Surrogate-model predictions (not calculations).

AlS (space group Pnnm), temperature: 300 K
functional: ML-r²SCAN
frequency below which phonons contribute 90% of κ$_L$: 188 cm-1

SrCr2S4 (space group Fdd2), at 300 K
functional: ML-r²SCAN
frequency below which phonons contribute 90% of κ$_L$: 161 cm-1